Cd0.9375Zn0.0625Se/Cd0.1875Mg0.8125Se0.8125Te0.1875 heterostructure, (001) orientation, at the in-plane lattice constant of InP / ML-HSE06 with spin–orbit coupling (remark: this method failed a lab check) / hole barrier from the first layer into the second: 0.21 eV